Learned estimates of DFT results (not simulated directly).

Crystal & Functional & Remark & Result \\
\hline
La0.5Bi0.5Lu0.5Y0.5O3/PbTiO3 on SrTiO3(001) & an ML model of a dielectric-dependent hybrid + spin-orbit coupling & this method failed a lab check & valence band lineup (La$_{0.5}$Bi$_{0.5}$Lu$_{0.5}$Y$_{0.5}$O$_{3}$ measured from PbTiO$_{3}$) -0.01 eV \\
junction between LaGaO$_{3}$ and NaTa$_{0.5}$Sb$_{0.5}$O$_{3}$ grown on KTa$_{0.5}$Nb$_{0.5}$O$_{3}$(001) & an ML model of a dielectric-dependent hybrid + spin-orbit coupling & this method failed a lab check & valence band lineup (LaGaO$_{3}$ measured from NaTa$_{0.5}$Sb$_{0.5}$O$_{3}$) 0.39 eV \\